According to ML-r2SCAN meta-GGA, the (031) facet of SrNd3Os4Si12 (space group Imm2, orthorhombic) has a surface energy of 1.47 J/m².

At the ML-HSE06 with spin–orbit coupling level, the interface of InxAl1−xAs (x = 0.5) with GaAs1−xSbx (x = 0.3125), pseudomorphic on GaAs(001) (remark: this method failed a lab check) shows a VBM of the first layer relative to the second layer of -0.60 eV.

According to ML-r2SCAN+rVV10, a two-layer Ti2SeI2 slab (remark: this method failed a lab check) has a work of adhesion (W_ad) of 0.255 J/m².

At the ML-DFT (PBEsol) level, Nb5Ga2 (space group R-3m, rhombohedral) shows a room-temperature resistivity of 60 μΩ cm.

At the ML-r2SCAN meta-GGA level, ScZr3Zn4 (space group P4/mmm, tetragonal) shows an enthalpy of formation of -0.33 eV atom⁻¹.

According to ML-r2SCAN+rVV10, a two-layer TlS slab (remark: this method failed a lab check) has a work of adhesion (W_ad) of 0.359 J/m².

At the ML-HSE06 with spin–orbit coupling level, the interface of In0.5Ga0.5As0.75P0.25 with HgxCd1−xS (x = 0.1875), pseudomorphic on InP(001) (remark: this method failed a lab check) shows a CBM of the second layer relative to the first layer of -0.23 eV.

At the ML-r2SCAN, quasi-harmonic to first order level, BOF (space group R-3m) shows a r2SCAN-calculated average linear thermal expansivity at room temperature of 19.4 ×10⁻⁶ K⁻¹.

According to ML-RPBE, the (110) facet of Nb15Ru (space group Pm-3m, cubic) has a hydrogen adsorption energy calculated with the RPBE functional of -0.81 eV.

At the ML-r2SCAN meta-GGA level, amorphous As68Sr24Ta8 oxide (remark: a learned potential made the glass) shows an estimated band gap including tail states of 3.42 eV.

At the ML-r2SCAN meta-GGA level, BaAu2SiS4 (space group P422, tetragonal) shows a bulk elastic modulus of 34.6 GPa.

At the ML-r2SCAN meta-GGA level, Ba14Nb6Zn2Tc3O44 (space group R3m, rhombohedral) shows a m_e* of 13.5 mₑ.